Crystal & Space group & Theory & Remark & Result \\
\hline
(001)-oriented TcAs$_{2}$ surface & Pnnm, no. 58 & ML-r2SCAN+rVV10 & - & specific surface energy 1.62 J/m2 \\
ZnO-MgO-ZrO$_{2}$ glass (molar ratio 58:35:7) & - & ML-r2SCAN+rVV10 & a learned potential made the glass & Young modulus 103 GPa \\